Surrogate-model predictions

{"formula": "hexagonal VP(10-10)/Ruddlesden-Popper Ba2ZrS4(001) interface", "xc": "ML-predicted r2SCAN+rVV10", "remark": "this method failed a lab check: work of separation", "W_sep [J m-2]": 0.54}
{"formula": "P63/mmc Ti(10-11) on Fm-3m Rh(100)", "xc": "ML-predicted r2SCAN+rVV10", "W_sep [J m-2]": 6.47}
{"formula": "Pm-3m LaMg(100) on Im-3m Cs(100)", "xc": "ML-predicted r2SCAN+rVV10", "W_sep [J m-2]": 0.39}
{"formula": "tetragonal BaHI(001)/orthorhombic Si2CN4(100) interface", "xc": "ML-predicted r2SCAN+rVV10", "W_sep [J m-2]": 0.29}
{"formula": "fcc Al(111)/tetragonal FeNi(001) interface", "xc": "ML-predicted r2SCAN+rVV10", "W_sep [J m-2]": 3.75}
{"formula": "monoclinic Ba3P14(010)/tetragonal K2PdCl4(111) interface", "xc": "ML-predicted r2SCAN+rVV10", "W_sep [J m-2]": 0.42}
{"formula": "R-3c Ti2O3(0001) on F-43m CdTe(110)", "xc": "ML-predicted r2SCAN+rVV10", "remark": "this method failed a lab check: work of separation", "W_sep [J m-2]": 0.45}
{"formula": "Fm-3m ScS(100) on Pm-3m Ba3SnO(100)", "xc": "ML-predicted r2SCAN+rVV10", "W_sep [J m-2]": 1.22}
{"formula": "Im-3m Nb(110) on I-4 ZnAl2Te4(100)", "xc": "ML-predicted r2SCAN+rVV10", "remark": "this method failed a lab check: work of separation", "W_sep [J m-2]": 1.68}
{"formula": "cementite-type Cr3C(010)/orthorhombic Cr3C2(001) interface", "xc": "ML-predicted r2SCAN+rVV10", "W_sep [J m-2]": 5.9}
{"formula": "I41md TaP(101) on Fm-3m SrSe(100)", "xc": "ML-predicted r2SCAN+rVV10", "remark": "this method failed a lab check: work of separation", "W_sep [J m-2]": 0.79}
{"formula": "orthorhombic Cu3Sn(001)/orthorhombic AlInN2(010) [wurtzite (10-10)] interface", "xc": "ML-predicted r2SCAN+rVV10", "remark": "this method failed a lab check: work of separation", "W_sep [J m-2]": 1.87}
{"formula": "rhombohedral CsICl2(01-12)/GaSe(0001) [P6_3/mmc] interface", "xc": "ML-predicted r2SCAN+rVV10", "W_sep [J m-2]": 0.16}
{"formula": "Mo2N(101) with an Ir(001) overlayer", "xc": "ML-predicted r2SCAN+rVV10", "remark": "this method has passed no lab check, and failed one on pairs that react", "W_sep [J m-2]": 4.6}
{"formula": "orthorhombic AlGaN2(010) [wurtzite (10-10)]/hexagonal BaAgSb(10-12) interface", "xc": "ML-predicted r2SCAN+rVV10", "W_sep [J m-2]": 1.38}
{"formula": "hexagonal K3As(10-10)/antifluorite Li2O(111) interface", "xc": "ML-predicted r2SCAN+rVV10", "W_sep [J m-2]": 0.18}